Estimates, from a fitted model

For each compound: ML-estimated forbidden gap [eV]; ML-estimated bulk modulus B [GPa]
Ga$_{1.59}$Li$_{0.41}$S$_{2.6}$: 3.6 42.9
Cs$_{2}$Cu$_{2}$NiSe$_{7}$Sn$_{2}$: 1.0 25.7
KNaTe$_{0.5}$O$_{0.5}$: 2.6 25.7
AgInSe$_{4}$Zn$_{2}$: 1.4 53
Ba$_{2}$Sb$_{2}$Se$_{5}$: 1.3 32.9
AuCu$_{3}$S$_{2}$: 1.6 74
Ca$_{0.9}$Cd$_{2.1}$Bi$_{2}$S$_{2}$Cl$_{8}$: 3.0 28.9
B$_{2}$Eu$_{3}$O$_{13}$P$_{3}$Sr: 3.1 90
PbS$_{1.14}$O$_{0.86}$: 1.6 51
Ga$_{2}$Li$_{2}$S$_{6}$Si: 4.1 38.4
AlCr$_{2}$F$_{12}$Pt: 3.1 38.1
As$_{2}$GaNaO$_{7}$ (P$\bar{1}$, #2): 4.8 81
K$_{2}$La$_{2}$Sb$_{2}$Se$_{9}$: 1.5 26.0
H$_{2}$Hf$_{6}$O$_{13}$: 5.4 186
HoNi₀.₉₀₁₆Cu₀.₀₁₈₄Sb: 0.17 98
La$_{0.001}$Ba$_{1.9}$Sn$_{0.099}$O$_{3}$: 3.1 71
O$_{7}$Rb$_{3}$Y$_{3}$Zn: 4.9 88
P$_{0.1}$Ge$_{0.9}$: 0.8 67
As$_{2}$O$_{7}$Sr$_{2}$: 4.8 73
SbInPbSe4: 1.0 33.2
LiAlCr$_{3.6}$Nd$_{0.4}$S$_{8}$: 1.5 87
ScGa(AgSe₂)₂: 1.8 51
TePb2S: 0.34 45.7
Cu$_{1.79}$Zn$_{0.21}$O: 2.1 113